{"compound": "YZn/3C-SiC (110)", "method": "ML-r2SCAN with HSE06 band edges", "remark": "this method failed a lab check", "electron barrier [eV]": 0.68}
{"compound": "Ti(N) alloy at 850 K", "method": "ML-r2SCAN", "free energy of segregation to grain boundaries [eV]": -0.04}